Surrogate-model predictions

crystal & theory & remark & work of separation [J/m²] \\
\hline
I-42d CdSnP2(110) on Pnma LaLuO3(001) & surrogate r2SCAN+rVV10 & - & 1.32 \\
Nb(110) [Im$\bar{3}$m]/Nb$_2$O$_5$(100) [C2/c] & surrogate r2SCAN+rVV10 & this method failed a lab check: work of separation & 3.59 \\
ZrAl$_3$(101) [I4/mmm]/V(100) [Im$\bar{3}$m] & surrogate r2SCAN+rVV10 & - & 3.65 \\
Fm-3m K2PtCl6(110) on R-3m NaHoS2(0001) & surrogate r2SCAN+rVV10 & - & 0.29 \\